## P42/mnm MgF2(110) on R-3 Te4O9(0001)
ML-r2SCAN+rVV10 with HSE06 band edges results
valence band offset (MgF2 relative to Te4O9): -3.37 eV